Estimates, from a fitted model

Columns: ML-estimated fundamental band gap [eV]; ML-estimated bulk modulus [GPa]; ML-estimated average atomic volume [Å³]; ML-estimated modulus of rigidity [GPa]
Te3As1.8S0.2 = 0.70 32 28.5 17
Al(InSe2)3 = 2.1 33 27.4 16
Nd0.85Y0.15BiS2O = 1.0 69 22.0 32
Tl₂Tc₂O₇ = 2.7 21 17.87 8
RbAg₂BiS₃ = 1.5 28 25.4 13
LaBiTe₄Se₂O₉ = 2.8 43 17.86 25
As₂O₁₁SiSr₂Ti = 3.5 90 13.25 46
TbTeAs = 0.59 76 24.9 44
MoAs₀.₄Te₁.₆ = 0.54 44 24.0 28
Al₀.₀₆Sb₃.₉₄Se₃S₃ = 1.4 29 25.7 15
Cs₄GeTe₄ = 1.9 12 45.9 6.1
Ca₁.₉₈Mg₀.₀₂B₂O₅ = 6.8 90 11.96 41
Ti0.97Gd0.03O2 = 3.2 200 10.88 90
In0.8Sb1.2Te0.03 = 0.42 44 29.6 20
Co2SeCl6 = 2.8 17 23.8 9
KI₀.₇Br₀.₃ = 6.0 13 41.5 6.4
ZnSi₂Ag₄S₇ [Cc] = 2.8 60 20.7 19
Nb₃Te₂TlO₁₂ = 3.2 66 14.77 38
KYTe₂ = 2.4 30 35.0 19
RbPb0.5Ba0.5I3 = 2.8 12 46.2 6.3
Sr₂Zn₀.₀₄Ni₀.₉₆N₂ = 1.1 71 18.46 37
Li₅ScS₄ = 3.2 47 16.73 32
Pr₂W₃O₁₂ = 3.9 69 14.64 32
As₀.₃₇P₀.₆₃ [Cmce] = 0.19 30 20.4 22
Sn₀.₆In₃.₄Se₃ = 1.0 36 27.3 18
La₄FeBrO₅F₄ = 2.8 100 15.83 43
Zr₀.₉₃Se₁.₈₈S₀.₁₂ = 1.1 37 24.9 24
TlAs0.9P0.1F6 [R-3] = 6.0 14 15.61 6.1
La₂CdIrO₆ = 0.76 150 13.51 45
K₀.₉₂Rb₀.₀₈SbO₂ = 3.0 27 19.59 15
Cs₂VS₄Cu = 1.8 21 29.3 10
Sr2.5La0.5Sn0.77Bi2.23Se8 = 0.75 42 28.6 22